# A fitted model's guesses for possibly hypothetical materials

With ML-r²SCAN+U, we obtain for Pr2SrO4 (P3m1, #156) a hole effective mass of 3.4 m_e.
With ML-r²SCAN+U, we obtain for Cu2NiSnO4 (P2/m) a hole effective mass of 2.34 m_e.